Properties predicted by machine learning for materials that may not exist.

crystal; space group; functional; remark; κ_ph,min [W/(m K)]
RhCo6V5 intermetallic; Cmmm; ML-r²SCAN; probably metallic, and in good metals electrons carry most of the heat; 1.43
U3SbPt2Rh4; Immm; ML-r²SCAN; probably metallic, and in good metals electrons carry most of the heat; 0.581
KTl3Te4O12F4; P-1; ML-r²SCAN; -; 0.526
RhGe3S6; R-3; ML-r²SCAN; -; 0.644
Sc3BeAl3CuC2; Cmm2; ML-r²SCAN; probably metallic, and in good metals electrons carry most of the heat; 1.72
Ga3IrN; Pm-3m; ML-r²SCAN; probably metallic, and in good metals electrons carry most of the heat; 1.01
Sr3Ag3Sb2P; P-62m; ML-r²SCAN; -; 0.542
chromium silicide (Cr4Si5); C2; ML-r²SCAN; probably metallic, and in good metals electrons carry most of the heat; 1.92